# Predictions of a model fitted to DFT for possibly hypothetical materials (not simulated directly)

Calculations on the (3 1 1) surface of Fr₂SnI₆ in Fm3̄m, no. 225 (from the bulk band edges) with ML-HSE06 yield an ionisation energy of 6.29 eV. With an ML model of the study of adsorption in HSE06 (starting from r2SCAN's structures), we obtain for the (100) surface of Hf3NbC4 in Pm-3m a HSE06 adsorption energy of H of -0.32 eV. Calculations on Ca₂SiTe₂S₂ in P2₁/m, no. 11 with ML-r2SCAN+rVV10, without spin-orbit coupling, over all directions yield a CBM effective mass of 0.46 m_0. Calculations on Y3P2Si4 in C2/m with ML-r2SCAN yield a G of 47.6 GPa.